Machine-learning estimates for real and hypothetical materials (not calculations):

ML-r2SCAN run on Sn5In7Nb42Ba (R-3, no. 148) finished: plasmonic quality −ε1/ε2 at 633 nm = 0.04
ML-r2SCAN run on CuNi6Sr2 (P4_2/mnm, no. 136) finished: rms Fermi velocity = 2.33 ×10⁵ m/s